Estimates, from a fitted model

# ML-estimated volume per atom [Å^3]; ML-estimated enthalpy of formation ΔH_f [eV atom⁻¹]
UO2Rh3 (P6/mmm) = 13.59 -1.55
U3Sn15O14 = 19.21 -1.72
Pu₃₁Zn₂₀ = 23.4 -0.27
Pu₅Zn₂In = 24.6 -0.34
ThSn₆Cu₇ = 18.34 -0.19
BaPu₃TiO₉ = 14.00 -3.49
Np2S5 = 20.9 -1.55
U₄V₂HC₆O = 12.28 -0.73
Ca₂Pu₄Pt₅ = 22.2 -1.04
UH2SO6 (Pnma) = 12.84 -1.96
Tl₂U₂B₁₁S₂₅ = 21.7 -0.69
PaP₂C₆Cl₃F₁₈ = 16.66 -1.99
Ba₂Na₂USe₄O₂ = 25.2 -2.18
tetragonal ThWSe (No. 139) = 22.4 -0.87
U₂Al₁₉V₆ = 15.88 -0.28
Sr₂UAg₂Te₅ = 30.7 -1.10